Properties predicted by machine learning for possibly hypothetical materials (not first-principles results):

## Mn(VO)2(PO4)2 (P21/c), (11-3) surface, from the bulk band edges
ML-r2SCAN+U results
valence band maximum below the vacuum level: 6.76 eV

## ordered Li2Se0.8S0.2 (R-3m, no. 166), Se vacancy defect (Vac_Se), in the growth limit that most favours this defect
ML-r2SCAN+rVV10 with HSE06 band edges results
remark: further charges may be stable
defect formation energy with EF halfway between the VBM and CBM: 0.39 eV